# A fitted model's guesses for real and hypothetical materials

Calculations on Pca21 CoAsS(010) on P21/c TaON(100) with ML-r²SCAN+rVV10 with HSE06 band edges yield a valence band offset of CoAsS with respect to TaON of 1.39 eV.
Calculations on the rhombohedral Al2O3(0001)/YPtSb(110) interface with ML-r²SCAN+rVV10 with HSE06 band edges yield a valence band offset of Al2O3 with respect to YPtSb of -4.82 eV.
Calculations on the tetragonal HfO2(101)/SiB3(100) interface with ML-r²SCAN+rVV10 with HSE06 band edges yield a valence band offset of HfO2 with respect to SiB3 of -3.25 eV.
Calculations on P212121 Ag2SiO3(001) on I-42d CuInSe2(110) with ML-r²SCAN+rVV10 with HSE06 band edges yield a valence band offset of Ag2SiO3 with respect to CuInSe2 of -0.91 eV.
With ML-r²SCAN+rVV10 with HSE06 band edges, we obtain for the TiP2S6(110)/KPrO2(10-14) interface (remark: 4f levels left out) a valence band offset of TiP2S6 with respect to KPrO2 of -1.00 eV.
Calculations on the MgCl2(0001)/La2Pd2O5(110) interface with ML-r²SCAN+rVV10 with HSE06 band edges yield a valence band offset of MgCl2 with respect to La2Pd2O5 of -4.59 eV.
Calculations on the ZrOS(110)/ZrSe3(001) interface with ML-r²SCAN+rVV10 with HSE06 band edges yield a valence band offset of ZrOS with respect to ZrSe3 of -0.67 eV.
With ML-r²SCAN+rVV10 with HSE06 band edges, we obtain for the KZnF3(110)/MnF2(100) interface a valence band offset of KZnF3 with respect to MnF2 of -1.85 eV.